Compound	Theory	Remark	Density [g/cc]
melt-quenched amorphous Hf0.8Zr0.15Ti0.05Ox	ML-r2SCAN+rVV10	a learned potential made the glass	8.66
melt-quenched amorphous Ta0.61Ge0.28Ti0.07Nb0.04O2.33	ML-r2SCAN+rVV10	a learned potential made the glass	6.20
melt-quenched amorphous Si0.5Ba0.27Zr0.23O1.73	ML-r2SCAN+rVV10	a learned potential made the glass	3.99
melt-quenched amorphous Sb0.39Ge0.31Se0.3	ML-r2SCAN+rVV10	a learned potential made the glass	5.42
amorphous Ga31Ti28As27Sn14 oxide	ML-r2SCAN+rVV10	a learned potential made the glass	4.67
melt-quenched amorphous Te0.6Se0.35Ge0.05	ML-r2SCAN+rVV10	a learned potential made the glass	5.25
non-crystalline 69.3ZrO2-30.7Ga2O3 (mol%)	ML-r2SCAN+rVV10	a learned potential made the glass	5.33
non-crystalline 51.9HfO2-20.7La2O3-19.3Sc2O3-8.1Al2O3 (mol%)	ML-r2SCAN+rVV10	a learned potential made the glass	6.60
amorphous Zr55Nb24Ba21 oxide	ML-r2SCAN+rVV10	a learned potential made the glass	5.20
amorphous Si54Bi46 oxide	ML-r2SCAN+rVV10	a learned potential made the glass	5.59
amorphous Zn43Ge35W16In6 oxide	ML-r2SCAN+rVV10	a learned potential made the glass	5.44
a-Co0.75P0.09Si0.09Zr0.07	ML-r2SCAN	a learned potential made the glass	7.95
melt-quenched amorphous Bi0.48Ta0.33Si0.12Nb0.07O1.96	ML-r2SCAN+rVV10	a learned potential made the glass	7.45
amorphous Ni51W35N14	ML-r2SCAN	a learned potential made the glass	13.36
melt-quenched amorphous Al0.77Si0.12Hf0.11O1.61	ML-r2SCAN+rVV10	a learned potential made the glass	3.96
melt-quenched amorphous Se0.59Li0.41	ML-r2SCAN+rVV10	a learned potential made the glass	4.05
melt-quenched amorphous W0.89Ba0.07Ge0.04O2.82	ML-r2SCAN+rVV10	a learned potential made the glass	5.39
melt-quenched amorphous Y0.67In0.33Ox	ML-r2SCAN+rVV10	a learned potential made the glass	5.66
melt-quenched amorphous yttrium hafnium zirconium oxynitride (Hf/(Y+Hf+Zr) = 0.27, Zr/(Y+Hf+Zr) = 0.09, N/(N+O) = 0.44)	ML-r2SCAN+rVV10	a learned potential made the glass	6.36
melt-quenched amorphous Ca0.79Te0.18In0.03O1.2	ML-r2SCAN+rVV10	a learned potential made the glass	3.82
a-Al0.75Si0.13Y0.07Zr0.05	ML-r2SCAN	a learned potential made the glass	3.72
melt-quenched amorphous Nb0.47Zr0.3Hf0.23O2.23	ML-r2SCAN+rVV10	a learned potential made the glass	5.79
amorphous Ni57Si24Y13Hf6	ML-r2SCAN	a learned potential made the glass	7.51
melt-quenched amorphous Hf0.88Y0.12O1.94	ML-r2SCAN+rVV10	a learned potential made the glass	9.03